Hint: SGe2 has an ML-estimated elastic stiffness constant C33 of 78 GPa.

Hint: Na3Y2AlF12 has an ML-estimated elastic stiffness constant C33 of 107 GPa.